Estimates for ideal, clean interfaces

monoclinic NbSb2(10-1)/hexagonal ZrNi3(0001) junction by ML-r2SCAN+rVV10 → work of separation 2.37 J/m2
Zr(0001)/Pd2Si(0001) stack by ML-r2SCAN+rVV10 (remark: this method has passed no lab check, and failed one on pairs that react) → work of separation 3.8 J/m2
cubic ZrB12(110)/rhombohedral CaCN2(01-12) junction by ML-r2SCAN+rVV10 (remark: this method failed a lab check: work of separation) → work of separation 1.48 J/m2
hexagonal Na3As(10-10)/monoclinic HfS3(001) junction by ML-r2SCAN+rVV10 → work of separation 0.37 J/m2
body-centered cubic Nb(110)/tetragonal Pt3Ge(112) junction by ML-r2SCAN+rVV10 → work of separation 4.76 J/m2
cubic LuS(100)/orthorhombic Cu2SnTe3(101) junction by ML-r2SCAN+rVV10 → work of separation 0.93 J/m2
Pmmn Cu3Ge(001) on Pm-3m PrMg(110) by ML-r2SCAN+rVV10 → work of separation 2.27 J/m2
β-Li3Sb(110)/tetragonal ZnF2(100) junction by ML-r2SCAN+rVV10 → work of separation 1.45 J/m2
hexagonal Pr(0001)/rhombohedral Ga2O3(01-12) junction by ML-r2SCAN+rVV10 (remark: this method failed a lab check: work of separation) → work of separation 2.31 J/m2
cubic LiZn(100)/cubic HoTl(100) junction by ML-r2SCAN+rVV10 → work of separation 1.87 J/m2
P-31c Ti6O(10-10) on Pna21 ZnGeN2(100) by ML-r2SCAN+rVV10 (remark: this method failed a lab check: work of separation) → work of separation 3.82 J/m2
P63/mmc ScTe(10-10) on Cmcm HfTe5(010) by ML-r2SCAN+rVV10 → work of separation 0.47 J/m2
orthorhombic BaPd(111)/cubic ThN(100) junction by ML-r2SCAN+rVV10 → work of separation 1.28 J/m2
cubic ZrRh3(111)/body-centered cubic Nb(110) junction by ML-r2SCAN+rVV10 → work of separation 4.85 J/m2
cubic Sr3SnO(100)/orthorhombic antiperovskite Ba3GeO(010) junction by ML-r2SCAN+rVV10 (remark: this method failed a lab check: work of separation) → work of separation 0.99 J/m2
hexagonal Hf(10-11)/tetragonal MoSi2(001) junction by ML-r2SCAN+rVV10 → work of separation 4.21 J/m2
V(110)/Nb2O5(100) stack by ML-r2SCAN+rVV10 (remark: this method failed a lab check: a work of adhesion's change between two substrates) → work of separation 3.91 J/m2
orthorhombic InGaN2(010) [wurtzite (10-10)]/columbite-type MgNb2O6(100) junction by ML-r2SCAN+rVV10 → work of separation 1.74 J/m2
A15 Nb3Au(100)/anticotunnite Cs2S(100) junction by ML-r2SCAN+rVV10 (remark: this method failed a lab check: work of separation) → work of separation 1.07 J/m2
trigonal Sm2O2S(0001)/zircon-type HfSiO4(101) junction by ML-r2SCAN+rVV10 → work of separation 1.73 J/m2
Pm-3m ThRh3(100) on I-4 Zr3Te(100) by ML-r2SCAN+rVV10 → work of separation 4.67 J/m2
B2 NdHg(100)/cubic HfB12(100) junction by ML-r2SCAN+rVV10 → work of separation 3.91 J/m2
rhombohedral NaRhO2(10-14)/tetragonal Ba2PbO4(001) junction by ML-r2SCAN+rVV10 → work of separation 0.89 J/m2
cubic TiW(111) [bcc (111)]/antifluorite Ir2P(111) junction by ML-r2SCAN+rVV10 → work of separation 6.55 J/m2
orthorhombic KO(010)/cubic CdSe(110) junction by ML-r2SCAN+rVV10 → work of separation 0.36 J/m2
γ-Ni(110)/cubic AgBr(110) junction by ML-r2SCAN+rVV10 (remark: this method failed a lab check: work of separation) → work of separation 1.63 J/m2
CuAu-type NbIr(101)/tetragonal Zr5Te4(110) junction by ML-r2SCAN+rVV10 → work of separation 2.05 J/m2
face-centered cubic Au(100)/β-ThCl4(001) junction by ML-r2SCAN+rVV10 (remark: this method failed a lab check: work of separation) → work of separation 0.36 J/m2
cubic YZn(111)/rhombohedral Sb(0001) junction by ML-r2SCAN+rVV10 → work of separation 2.23 J/m2
rhombohedral KErTe2(10-14)/cubic SiC2N4(110) junction by ML-r2SCAN+rVV10 → work of separation 0.36 J/m2
orthorhombic Nb2B3(010)/rhombohedral AgInO2(01-12) junction by ML-r2SCAN+rVV10 (remark: this method failed a lab check: work of separation) → work of separation 2.48 J/m2
bct In(110)/tetragonal Hf3Si2(100) junction by ML-r2SCAN+rVV10 → work of separation 2.4 J/m2